Machine-learning estimates, not calculations

Compound; Functional; Remark; Work of separation W_sep [J/m2]
BN (0001) (layered boron nitride structure)–Be (0001) interface; estimated r²SCAN+rVV10; this method failed its lab check; 0.31